Estimated by a model fitted to DFT

Compound; Method; Remark; Ideal work of separation [J/m2]
Au (001) on a Ga-ended Ti2GaC (0001) substrate; ML-r2SCAN+rVV10; this method has passed no lab check, and failed one on pairs that react; 2.7
bct In (110) on a triclinic CaGe2O5 (100) substrate; ML-r2SCAN+rVV10; this method failed a lab check: work of separation; 1.1
cubic ZnS (100) on a cubic C (100) substrate; ML-r2SCAN+rVV10; -; 3.4
cubic Ca (100) on a cubic LaRh2 (111) substrate; ML-r2SCAN+rVV10; -; 1.9
Na (110) on a N-ended Ti3AlN (001) substrate; ML-r2SCAN+rVV10; this method has passed no lab check, and failed one on pairs that react; 0.8
tetragonal Ta2B (101) on a cubic Mg2Ge (110) substrate; ML-r2SCAN+rVV10; this method failed a lab check: work of separation; 2.6
hexagonal MoP (10-10) on an orthorhombic Zr2Se (100) substrate; ML-r2SCAN+rVV10; -; 1.7
cubic MgAu (110) on a cubic Si (111) substrate; ML-r2SCAN+rVV10; this method failed a lab check: work of separation; 2.3
I41/amd Mo2N(001) on Fd-3m LaMg2(100); ML-r2SCAN+rVV10; -; 2.8
cubic PbTiO3 (110) on a tetragonal AgAuF4 (100) substrate; ML-r2SCAN+rVV10; -; 0.7
Pb (111) on a MoN (10−10) substrate; ML-r2SCAN+rVV10; this method has passed no lab check, and failed one on pairs that react; 1
rhombohedral As (0001) on a rhombohedral Sr2NBr (0001) substrate; ML-r2SCAN+rVV10; this method failed a lab check: work of separation; 0.2
orthorhombic SrZnO2 (101) on an orthorhombic BaZnOS (110) substrate; ML-r2SCAN+rVV10; -; 1.4
cubic CsCl (110) on a cubic Ag2O (110) substrate; ML-r2SCAN+rVV10; -; 0.7
Ibam SiS2(010) on I-42d CaGeN2(001); ML-r2SCAN+rVV10; -; 0.5
hexagonal ZnO (11-20) on an orthorhombic ScAlO3 (001) substrate; ML-r2SCAN+rVV10; -; 1.4
hexagonal NbN (10-12) on a tetragonal Zr3Te (110) substrate; ML-r2SCAN+rVV10; -; 4.6
cubic LaPt2 (111) on an orthorhombic perovskite BaTiO3 (100) substrate; ML-r2SCAN+rVV10; this method failed a lab check: work of separation; 2.5
face-centered cubic Rh (111) on an α-Ti2Se (010) substrate; ML-r2SCAN+rVV10; -; 4.3
orthorhombic Sr2Si (001) on a trigonal PtS2 (0001) substrate; ML-r2SCAN+rVV10; -; 1.1
P63/mmc TiSe(10-10) on Fd-3m LiGa(100); ML-r2SCAN+rVV10; -; 1.1
orthorhombic AlInN2 (100) [wurtzite (11-20)] on a monoclinic ZrSe3 (001) substrate; ML-r2SCAN+rVV10; -; 0.5
marcasite-type OsSb2 (010) on a cubic BAs (111)B substrate; ML-r2SCAN+rVV10; -; 2.2
cubic FeRh (100) on a TaN (10-11) (P-6m2) substrate; ML-r2SCAN+rVV10; -; 4.1
P-62m Pd2Si(10-10) on Fm-3m Pd(111); ML-r2SCAN+rVV10; -; 3.7
Ga(010) on ZnF2(110) (rutile structure); ML-r2SCAN+rVV10; this method failed a lab check: a work of adhesion's change between two substrates; 0.6
K (110) on a NaF (110) substrate; ML-r2SCAN+rVV10; this method failed a lab check: a work of adhesion's change between two substrates; 0.4
F-43m BAs(111)A on I41/amd ScPO4(100); ML-r2SCAN+rVV10; -; 0.6
Mg (0001) on a Ni2Si (101) substrate; ML-r2SCAN+rVV10; this method has passed no lab check, and failed one on pairs that react; 2.5
hexagonal WC (11-20) on a trigonal Ti3O (10-10) substrate; ML-r2SCAN+rVV10; -; 4.9
P63/mmc Ti(0001) on Pm-3m LaPb3(111); ML-r2SCAN+rVV10; -; 2.6
Pmmn TaNi3(010) on P6/mmm TaB2(10-11); ML-r2SCAN+rVV10; -; 4.3